ML-r2SCAN+rVV10 predicts that an orthorhombic Al<sub>4</sub>CO<sub>4</sub>(010)/rutile IrO<sub>2</sub>(100) junction, lattice match 3 (remark: this method failed a lab check) has a work of separation of 2.33 J/m².
ML-BEEF-vdW, on RPBE's structures predicts that the RhCu (1 0 2) surface [P4/nmm] has an adsorption energy of H by BEEF-vdW of -0.38 eV.
ML-r2SCAN+rVV10 predicts that Cs<sub>7</sub>GeAs<sub>7</sub>S<sub>15</sub> [P1] has an electron effective mass of 2.01 m_e.
ML-HSE predicts that NiCaYRuO<sub>6</sub> [P1] has an estimated band gap of 2.51 eV.
ML-r2SCAN+rVV10 with HSE06 band edges predicts that 1L-GaSe in contact with Cu<sub>3</sub>Au(111) (remark: this method failed a lab check) has an electron barrier of 0.77 eV.
ML-r²SCAN gives Ni on O-terminated diamond(110) an interface energy of 1.48 J/m².
ML-HSE gives La<sub>3</sub>Lu<sub>2</sub>Sc<sub>3</sub>O<sub>12</sub> [Cmcm] an estimated band gap of 5.31 eV.
ML-r2SCAN+rVV10 predicts that a neutral sulfur vacancy in KNbSBr<sub>4</sub> [C2] (S-rich) has a formation energy of 2.17 eV.
ML-r²SCAN gives NaTmGe [Fddd] a mean lattice thermal conductivity with one isotope of each element at 300 K by the Boltzmann equation in r2SCAN of 2.43 W/(m K).
ML-DD-r2SCANH gives FrRb4F5 [C2/m] an estimated band gap of 10.43 eV.
ML-r2SCAN+rVV10 with HSE06 band edges gives γ-Bi<sub>2</sub>MoO<sub>6</sub>(100) on rhombohedral ZnPtF<sub>6</sub>(01-12) a valence offset (film less substrate) of 0.98 eV.
ML-HSE gives the (311) surface of Cs2NbCl6 [Fm-3m] (from the bulk band edges) an ionization potential of 5.53 eV.
ML-r²SCAN gives the TaMoN<sub>2</sub> (11-23) surface [R-3m] a work function of 3.84 eV.
ML-r2SCAN+rVV10 predicts that K<sub>3</sub>Rb<sub>3</sub>Sn<sub>2</sub>Pb<sub>2</sub>Cl<sub>4</sub>O<sub>5</sub> [P1] has a bulk modulus of 23.2 GPa.
ML-r²SCAN gives Ag2AlHfS4 [I-4] a plasma frequency of 1.22 eV.
ML-r²SCAN predicts that Sc2Au6ZnSn [C2/m] has a formation energy of -0.49 eV/atom.
ML-r²SCAN predicts that Cu<sub>7</sub>V<sub>2</sub>Si<sub>2</sub> [Imm2] has a formation energy of -0.09 eV/atom.
ML-r2SCAN+rVV10 with HSE06 band edges predicts that rhombohedral Sr<sub>2</sub>NBr(0001) on hexagonal PbI<sub>2</sub>(0001) [4H polytype] has a valence offset (film less substrate) of 0.78 eV.
ML-HSE predicts that non-crystalline (Al<sub>2</sub>O<sub>3</sub>)<sub>0.562</sub>(SiO<sub>2</sub>)<sub>0.219</sub>(MgO)<sub>0.188</sub>(TiO<sub>2</sub>)<sub>0.031</sub> (remark: a learned potential made the glass) has an estimated gap with tail states of 4.84 eV.
ML-HSE predicts that Ba on Sb's site in ZrRhSb [F-43m] (remark: further charges may be stable) has a transition level above valence band (0/-1) of 0.18 eV.
ML-r2SCAN+rVV10 gives non-crystalline (Al<sub>2</sub>O<sub>3</sub>)<sub>0.786</sub>(TeO<sub>2</sub>)<sub>0.214</sub> (remark: a learned potential made the glass) a Young's modulus of 142 GPa.
ML-r²SCAN gives Ba<sub>10</sub>GaB<sub>5</sub>N<sub>12</sub> [P4<sub>3</sub>] an electronic permittivity by r2SCAN of 4.88.
ML-r²SCAN gives Fe<sub>15</sub>Pt<sub>6</sub>Rh<sub>5</sub>Au<sub>4</sub> [C2/m] a shear modulus of 66 GPa.
ML-r²SCAN predicts that La<sub>5</sub>MnP<sub>4</sub>Pd<sub>6</sub> [P4mm] has a plasma frequency of 2.30 eV.